Output of a DFT surrogate for materials that may not exist

W(110) on WSi2(001) (molybdenum disilicide structure) by ML-r2SCAN+rVV10 (remark: this method failed a lab check) => wetting angle 75 deg